Formula  Functional  Remark  Result
Ga0.0625In0.9375As/GaSb0.8125As0.1875 heterojunction on InAs0.75P0.25(001)  ML-HSE06 + SOC  this method failed a lab check  valence band offset ΔEv (positive if lower in GaAs0.1875Sb0.8125) -0.51 eV
InAs/InAs0.375P0.625 on In0.625Al0.375As(001)  ML-HSE06 + SOC  this method failed a lab check  valence band offset ΔEv (positive if lower in InAs0.375P0.625) 0.34 eV
In0.8125Al0.1875P0.4375Sb0.5625/In0.0625Al0.9375As0.5625Sb0.4375 on GaSb(110)  ML-HSE06 + SOC  this method failed a lab check  valence band offset ΔEv (positive if lower in In0.0625Al0.9375As0.5625Sb0.4375) 0.23 eV
GaSb0.5As0.5/MgTe0.1875Se0.8125 heterojunction on InP(110)  ML-HSE06 + SOC  this method failed a lab check  valence band offset ΔEv (positive if lower in MgSe0.8125Te0.1875) 1.75 eV
In0.8125Al0.125Ga0.0625As/InAs heterojunction on In0.875Al0.125As(001)  ML-HSE06 + SOC  this method failed a lab check  valence band offset ΔEv (positive if lower in InAs) -0.08 eV
AlAs/GaP on Al0.375Ga0.625As(001)  ML-HSE06 + SOC  this method failed a lab check  valence band offset ΔEv (positive if lower in GaP) -0.30 eV
Zn0.4375Cd0.3125Mg0.25S0.125Te0.875/InAs0.125P0.75Sb0.125 heterojunction on GaSb(110)  ML-HSE06 + SOC  this method failed a lab check  valence band offset ΔEv (positive if lower in InAs0.125P0.75Sb0.125) -0.22 eV
MgSe0.5S0.5/AlSb heterojunction on GaP0.9375Sb0.0625(110)  ML-HSE06 + SOC  this method failed a lab check  valence band offset ΔEv (positive if lower in AlSb) -2.49 eV